Estimated by a model fitted to DFT

compound	symmetry	system	functional	remark	result
GaInO₄Zn	P2/m	(P_O + V_Zn) complex, ordered alloy	ML-estimated HSE06	shallow levels aren't counted	(+1/-1) transition level above the valence band 2.55 eV
monoclinic ZrO2	P21/c	Nb on Zr's site next to Si on O's site	estimated HSE06	shallow levels aren't counted	(-2/-3) triple acceptor level above the valence band 5.04 eV
diamond cubic Si	Fd-3m	(Sb_Si + Liᵢ) complex	surrogate HSE06	shallow levels aren't counted	(+2/0) transition level above the valence band 0.99 eV
ordered Hf₀.₅Zr₀.₅O₂	Pc	(Br_O + Ti_Hf) complex, ordered alloy	surrogate HSE06	shallow levels aren't counted	(+1/0) donor level above the valence band 3.48 eV